Estimated by a model fitted to DFT

Q: What does estimated r2SCAN+rVV10 give for HfN(100) [Fm3̄m] with a Hf₃Si₂(100) [P4/mbm] overlayer?
A: The work of separation is 2.79 J/m².

Task: estimate the estimated r2SCAN+rVV10 result for MnGa(001) [P4/mmm] with a MoP(0001) [P6̄m2] overlayer.
Answer: work of separation 4.55 J/m²

Q: What does estimated r2SCAN+rVV10 give for K₃Bi(0001) [P6₃/mmc] with a TiS₂(0001) [P3̄m1] overlayer?
A: The work of separation is 0.86 J/m².

Q: What does estimated r2SCAN+rVV10 give for TaSi₂(101̄0) [P6₄22] with a VNi₃(101) [I4/mmm] overlayer?
A: The work of separation is 5.13 J/m².

Q: What does estimated r2SCAN+rVV10 give for Co(101̄0) [P6₃/mmc] with an Y₄C₅(100) [Pbam] overlayer?
A: The work of separation is 2.29 J/m².

Q: What does estimated r2SCAN+rVV10 give for SrY₂O₄(101) [Pnma] with a B₆P(101̄1) [R3̄m] overlayer?
A: The work of separation is 1.88 J/m².

Task: estimate the estimated r2SCAN+rVV10 result for I4/mcm Mo2B(001) on P63/mmc Pt2Si3(10-10).
Answer: work of separation 3.85 J/m²

Q: What does estimated r2SCAN+rVV10 give for SrF₂(111) [Fm3̄m] with a La₂O₃(011̄1) [P3̄m1] overlayer?
A: The work of separation is 0.87 J/m².

Q: What does estimated r2SCAN+rVV10 give for NbRu(110) [P4/mmm] with a Sr₂Nb₅O₉(001) [P4/mmm] overlayer?
A: The work of separation is 2.58 J/m².

Task: estimate the estimated r2SCAN+rVV10 result for BaBiO₃(111) [C2/m] with a BeS(110) [F4̄3m] overlayer.
Answer: work of separation 1.61 J/m²

Q: What does estimated r2SCAN+rVV10 give for I-4 Ni3P(110) on Pnnm NiSb2(010)?
A: The work of separation is 1.68 J/m².

Q: What does estimated r2SCAN+rVV10 give for FeCo(110) [Pm3̄m] with a LaCd(100) [Pm3̄m] overlayer?
A: The work of separation is 3.1 J/m².

Task: estimate the estimated r2SCAN+rVV10 result for Pt3Sn(111) on MoB2(10−14) (rhombohedral MoB2 structure) (remark: this method has passed no lab check, and failed one on pairs that react).
Answer: work of separation 3.45 J/m²

Task: estimate the estimated r2SCAN+rVV10 result for Fm-3m Rh2P(100) on Fm-3m LaH2(110).
Answer: work of separation 3.18 J/m²

Q: What does estimated r2SCAN+rVV10 give for Bi₂Al₄O₉(010) [Pbam] with a ScGe(010) [Cmcm] overlayer (remark: this method failed a lab check: work of separation)?
A: The work of separation is 1.65 J/m².

Task: estimate the estimated r2SCAN+rVV10 result for RbBr(100) [Fm3̄m] with a RuB₂(001) [Pmmn] overlayer (remark: this method failed a lab check: work of separation).
Answer: work of separation 0.75 J/m²

Q: What does estimated r2SCAN+rVV10 give for Pm-3n Cr3Si(100) on Pm-3m ScRh3(100)?
A: The work of separation is 5.01 J/m².

Task: estimate the estimated r2SCAN+rVV10 result for ThN(100) [Fm3̄m] with a NbAs(001) [I4₁md] overlayer.
Answer: work of separation 2.5 J/m²

Q: What does estimated r2SCAN+rVV10 give for Hf(0001) on PbF2(110) (fluorite structure) (remark: this method failed a lab check: a work of adhesion's change between two substrates)?
A: The work of separation is 2.53 J/m².

Task: estimate the estimated r2SCAN+rVV10 result for the CoAl(110)/ZnO(101̄0) interface (remark: this method failed a lab check: a work of adhesion's change between two substrates).
Answer: work of separation 1.64 J/m²

Q: What does estimated r2SCAN+rVV10 give for Bi₂MgO₆(101) [P4₂/mnm] with an Ir(111) [Fm3̄m] overlayer (remark: this method failed a lab check: work of separation)?
A: The work of separation is 3.36 J/m².

Q: What does estimated r2SCAN+rVV10 give for Ag₃AsS₃(112̄0) [R3c] with a ZrPtGe(001) [Pnma] overlayer (remark: this method failed a lab check: work of separation)?
A: The work of separation is 1.79 J/m².

Q: What does estimated r2SCAN+rVV10 give for P-4m2 InGaSb2(100) [zincblende (110)] on I41/amd ZrSiO4(100)?
A: The work of separation is 0.42 J/m².

Task: estimate the estimated r2SCAN+rVV10 result for ZrGeTe₄(010) [Cmc2₁] with an Ag(110) [Fm3̄m] overlayer (remark: this method failed a lab check: work of separation).
Answer: work of separation 0.76 J/m²